Estimates for ideal, clean interfaces

compound  functional  remark  result
P-62m CaAgAs(10-10) on C2/c SrGa4O7(110)  ML-r2SCAN+rVV10  -  work of separation per unit area 1.37 J/m2
tetragonal GeO₂ (100) with a tetragonal Mn₂Au (001) overlayer  ML-r2SCAN+rVV10  this method failed a lab check: work of separation  work of separation per unit area 2.12 J/m2
P42/n Zr3Si(100) on Fm-3m LaMg3(110)  ML-r2SCAN+rVV10  -  work of separation per unit area 2.3 J/m2
marcasite-type OsSb₂ (010) with a L21 Co₂MnAl (100) overlayer  ML-r2SCAN+rVV10  this method failed a lab check: work of separation  work of separation per unit area 2.63 J/m2
Pm-3m NbIr3(100) on P63/mmc PdTe(10-10)  ML-r2SCAN+rVV10  -  work of separation per unit area 3.15 J/m2
δ-ZnCl₂ (010) with a tetragonal W₂B (101) overlayer  ML-r2SCAN+rVV10  this method failed a lab check: work of separation  work of separation per unit area 1.59 J/m2
cubic SrTl (110) with a hexagonal AuSn (101̄1) overlayer  ML-r2SCAN+rVV10  -  work of separation per unit area 1.66 J/m2
tetragonal Mo₂B (101) with a tetragonal CuAu (001) overlayer  ML-r2SCAN+rVV10  -  work of separation per unit area 4.42 J/m2
cubic Mg₂Ge (111) with a cubic SrHg (100) overlayer  ML-r2SCAN+rVV10  this method failed a lab check: work of separation  work of separation per unit area 1.2 J/m2
columbite CaNb₂O₆ (100) with a hexagonal Pt₂B (0001) overlayer  ML-r2SCAN+rVV10  this method failed a lab check: work of separation  work of separation per unit area 0.76 J/m2
cubic Si (111) with a tetragonal Nb₄O₅ (201) overlayer  ML-r2SCAN+rVV10  this method failed a lab check: work of separation  work of separation per unit area 2.08 J/m2
TiSi₂ (001) (Fddd) with a tetragonal MoSi₂ (101) overlayer  ML-r2SCAN+rVV10  -  work of separation per unit area 3.18 J/m2
orthorhombic AlInN₂ (010) [wurtzite (10-10)] with a 4H SiC (112̄0) overlayer  ML-r2SCAN+rVV10  -  work of separation per unit area 2.68 J/m2
monoclinic Ba₂ZnO₃ (010) with a tetragonal Sn (100) overlayer  ML-r2SCAN+rVV10  this method failed a lab check: work of separation  work of separation per unit area 0.48 J/m2
Heusler Co₂MnSn (111) with a hexagonal Hf (0001) overlayer  ML-r2SCAN+rVV10  -  work of separation per unit area 4.81 J/m2
hexagonal LaCu₂ (0001) with an orthorhombic HfSi₂ (001) overlayer  ML-r2SCAN+rVV10  -  work of separation per unit area 2.98 J/m2
P4/nmm SnO(001) on Fd-3m MgIn2S4(100)  ML-r2SCAN+rVV10  -  work of separation per unit area 0.29 J/m2
cubic GaAs (110) with a hexagonal PtSn (101̄0) overlayer  ML-r2SCAN+rVV10  this method failed a lab check: work of separation  work of separation per unit area 1.43 J/m2
cubic YB₆ (110) with a cubic Co₂MnGa (100) overlayer  ML-r2SCAN+rVV10  -  work of separation per unit area 4.15 J/m2
rhombohedral Al₂O₃ (0001) with a monoclinic Pt₃Si (111̄) overlayer  ML-r2SCAN+rVV10  this method failed a lab check: work of separation  work of separation per unit area 1.52 J/m2
NiAl(110) on HfO2(101) (tetragonal zirconia structure)  ML-r2SCAN+rVV10  this method failed a lab check: a work of adhesion's change between two substrates  interface separation energy 0.95 J/m2
α-V₂C (010) with an antifluorite Rh₂P (111) overlayer  ML-r2SCAN+rVV10  -  work of separation per unit area 4.2 J/m2
cubic CeO₂ (110) with an orthorhombic CoB (210) overlayer  ML-r2SCAN+rVV10  this method failed a lab check: work of separation  work of separation per unit area 1.77 J/m2
tetragonal AuI (001) with an orthorhombic V₃B₄ (110) overlayer  ML-r2SCAN+rVV10  this method failed a lab check: work of separation  work of separation per unit area 0.74 J/m2